Estimated by a model fitted to DFT

Task: estimate the ML-predicted r2SCAN+rVV10 result for the IrO<sub>2</sub> (101)/Rh (111) interface.
Answer: work of separation 3.2 J/m²

Task: estimate the ML-predicted r2SCAN+rVV10 result for the Ti<sub>2</sub>O (01-11)/Ir<sub>2</sub>P (110) interface.
Answer: work of separation 4.18 J/m²